orthorhombic Hf3As2P4 (space group Pnnm, No. 58)
functional: ML-r2SCAN
predicted bandgap energy: 0.0 eV

tetragonal BiCu3S4 (space group I-42m, No. 121), one bismuth and one copper atom with their lattice sites swapped, charge: 0
functional: ML-r2SCAN
close anti-site pair energy: 0.9 eV

tetragonal MoCr2Pt9 (space group P4/mmm, No. 123), (1 0 1) surface
functional: ML-r2SCAN
workfunction: 4.9 eV

amorphous Si32H56N12 at 2.160 g/cm³
functional: ML-r2SCAN+rVV10
remark: a learned potential made the glass
Young's modulus (Y): 80 GPa

SrZr3IrPb3N4O9 (space group P-1)
functional: ML-r2SCAN
predicted bandgap energy: 0.3 eV

YRh–Si(110) interface
functional: ML-r2SCAN
interface energy per unit area: -0.3 J/m²

orthorhombic Mg3SeTe2 (space group Immm, No. 71), Se-on-Te antisite defect, under the most favorable growth conditions for the defect
functional: ML-r2SCAN with HSE06 band edges
remark: further charges may be stable
ΔH_f (E_F = E_VBM + E_g/2): 0.0 eV

monoclinic Li2Er2B2SeO10 (space group P21/c, No. 14)
functional: ML-HSE06
remark: 4f levels left out
predicted bandgap energy: 4.6 eV

amorphous BaSiTaOxNy (Ba:Si:Ta = 52:31:17, O:N = 50:50)
functional: ML-r2SCAN with HSE06's shift
remark: a learned potential made the glass; this method failed a lab check
predicted optical band gap E_g from the Tauc plot: 3.4 eV

Ta (space group P6/mmm), dilute Cu solute
functional: ML-r2SCAN
heat of solution with respect to the pure elemental solute: 0.5 eV

tetragonal IrCuHf2 (space group P4/mmm, No. 123), (1 0 0) surface
functional: ML-r2SCAN
workfunction: 4.1 eV

B2 YAg(100) deposited on Sb2TeS5(100) [Aem2]
functional: ML-r2SCAN+rVV10
remark: this method failed a lab check
work of separation: 4.5 J/m²

Al (space group P63/mmc), dilute Pt solute
functional: ML-r2SCAN
heat of solution with respect to the pure elemental solute: -2.1 eV

monoclinic Y6TiCr8N8 (space group Pm, No. 6)
functional: ML-r2SCAN
intrinsic resistivity at 300 K: 73 μΩ·cm

Na3Dy4BiCu24O32 (space group Im-3)
functional: ML-r2SCAN+U
modulus of rigidity (G): 56 GPa

rhombohedral La2MgCo9 (space group R3m, No. 160), (0001) surface
functional: ML-r2SCAN
workfunction: 2.8 eV

hexagonal Hf6RuIn2 (space group P-62m, No. 189), (10-10) surface
functional: ML-r2SCAN
E_surf: 1.7 J/m²

alpha-W, isolated Sr solute atom
functional: ML-r2SCAN
heat of solution with respect to the pure elemental solute: 6.3 eV

monoclinic Ca2HfSnN4 (space group C2/m, No. 12)
functional: ML-HSE06
predicted bandgap energy: 2.5 eV

Si2S3 (space group P21/m)
functional: ML-r2SCAN+rVV10
remark: without LO-TO splitting
maximum zone-center phonon frequency (no LO-TO splitting): 573 1/cm

monoclinic Cd3Te2Se (space group Cc, No. 9)
functional: ML-r2SCAN and r2SCAN+rVV10
electronic dielectric constant: 7.3

cubic Sc3TeSe3 (space group I4132, No. 214), (1 0 0) surface
functional: ML-optB86b-vdW
workfunction: 4.0 eV

nordenskiöldine (CaSn(BO3)2), at T = 300 K
functional: ML-r2SCAN
lattice contribution to thermal conductivity in the isotopically pure limit: 11 W/(m·K)

amorphous Al0.55Si0.24Ti0.21O1.725
functional: ML-r2SCAN+rVV10
remark: a learned potential made the glass
per-atom formation energy: -3.2 eV atom⁻¹

cubic FeAl2S4 (space group Fd-3m, No. 227), Al-on-Fe antisite defect, under the most favorable growth conditions for the defect
functional: ML-r2SCAN with HSE06 band edges
remark: further charges may be stable
ΔH_f (E_F = E_VBM + E_g/2): 0.5 eV

Ba2PtSn2 (space group P3m1)
functional: ML-r2SCAN
E_form: -0.8 eV atom⁻¹

rhombohedral ordered In1.5Ga0.5O3 (space group R-3, No. 148), H in an interstitial position
functional: ML-DD-RSH-CAM
remark: further charges may be stable
ε(+1/0) − E_v: 4.1 eV

amorphous TaAlOxNy (Ta:Al = 59:41, O:N = 82:18)
functional: ML-r2SCAN
remark: a learned potential made the glass
ΔE_form: -2.6 eV atom⁻¹

triclinic C12H16Cl2O3S (space group P-1, No. 2)
functional: ML-r2SCAN+rVV10
electron effective mass m*: 8 mₑ

interface of Ge1−xSnx (x = 0.125) with In0.25Al0.25Ga0.5As0.0625P0.9375, pseudomorphic on GaAs(001)
functional: ML-HSE06 with spin–orbit coupling
remark: this method failed a lab check
conduction band offset (In0.25Al0.25Ga0.5As0.0625P0.9375 relative to Ge0.875Sn0.125): 0.2 eV

cubic PoPt2N (space group Im-3m, No. 229)
functional: ML-r2SCAN, quasi-harmonic to first order
r2SCAN-calculated average linear thermal expansivity at T = 300 K: 11 ppm/K

crystalline Mo3Ti/a-ZrO2
functional: ML-r2SCAN
remark: a learned potential made the glass
unrelaxed W_ad: 3.2 J/m²